ML-r²SCAN predicts that Ti2NbZn6 in P6/mmm has a states at Fermi level of 0.575 per eV per atom. ML-r²SCAN gives RuRh₂Zn in P4/mmm, no. 123 a states at Fermi level of 0.68 per eV per atom.